Machine-learning estimates, not calculations

## hexagonal ThNi2(0001) grown on orthorhombic Ag3Sn(100)
estimated r²SCAN+rVV10 results
separation work: 2.51 J/m2

## hexagonal MoC(10-10) grown on tetragonal SmSF(001)
estimated r²SCAN+rVV10 results
remark: this method failed a lab check: work of separation
separation work: 1.09 J/m2